Estimated by a model fitted to DFT

ML-predicted HSE run on monoclinic HfO2 [P21/c], P on O's site next to Ta on Hf's site finished: binding energy Eb (positive = bound) for P_O′ + Ta_Hf^• -> (P_O–Ta_Hf)^× = 0.72 eV
ML-HSE run on monoclinic ZrO2 [P21/c], Hf on Zr's site next to Si on O's site finished: binding energy Eb (positive = bound) for Hf_Zr^× + Si_O^•• -> (Hf_Zr–Si_O)^•• = 0.12 eV
ML-predicted HSE run on corundum (alumina), substitutional arsenic on the aluminum site neighboring substitutional niobium on the aluminum site finished: binding energy Eb (positive = bound) for As_Al^•• + Nb_Al^•• -> (As_Al–Nb_Al)^•••• = -1.5 eV
estimated HSE run on 4H-silicon carbide [P63mc], substitutional chlorine on the carbon site neighboring a nitrogen interstitial defect (remark: shallow levels aren't counted) finished: (+/0) defect level above the top of the valence band = 2.46 eV
estimated HSE run on carbon (C) [Fd-3m], substitutional fluorine neighboring a nitrogen interstitial defect finished: binding energy Eb (positive = bound) for F_C^• + N_i^× -> (F_C–N_i)^• = 5.42 eV
surrogate HSE run on β-silicon nitride, nitrogen-vacancy-assisted migration of nitrogen-site carbon, q=0 finished: migration barrier = 5.18 eV
surrogate HSE run on monoclinic gallium oxide, substitutional aluminum on the gallium site neighboring substitutional rhenium on the gallium site (remark: shallow levels aren't counted) finished: (3+/2+) defect level above the top of the valence band = 1.47 eV
estimated HSE run on alpha-quartz silica [P3221], substitutional germanium on the silicon site neighboring substitutional lithium on the silicon site finished: binding energy Eb (positive = bound) for neutral defects = 0.57 eV
ML-estimated HSE run on h-BN [P63/mmc], O on N's site next to Zn on B's site (remark: shallow levels aren't counted) finished: (+/0) defect level above the top of the valence band = 0.38 eV
ML-estimated HSE run on α-germanium, substitutional silver neighboring substitutional zinc (remark: shallow levels aren't counted) finished: acceptor ionization energy (0/−) = 0.09 eV
ML-predicted HSE run on wurtzite GaN [P63mc], interstitial Mn next to interstitial Mn finished: binding energy Eb (positive = bound) for Mn_i^× + Mn_i^• -> (Mn_i–Mn_i)^• = 1.08 eV
surrogate HSE run on cubic gallium arsenide, substitutional beryllium on the gallium site neighboring an oxygen interstitial defect finished: binding energy Eb (positive = bound) for neutral defects = 0.35 eV
estimated HSE run on IGZO (InGaZnO4) [P2/m], substitutional aluminum on the zinc site neighboring substitutional sulfur on the oxygen site, atomically ordered alloy finished: binding energy Eb (positive = bound) for neutral defects = -0.15 eV
ML-predicted r²SCAN run on ordered ferroelectric HZO, calcium diffusing interstitially, q=+2 finished: migration barrier = 2.13 eV
ML-predicted r²SCAN run on In2O3 [Ia-3], Ge migration by the interstitial mechanism, bixbyite, charge 0 finished: migration barrier = 1.08 eV
estimated HSE run on alpha-quartz GeO2 [P3121], C on O's site next to F on O's site finished: binding energy Eb (positive = bound) for neutral defects = 2.63 eV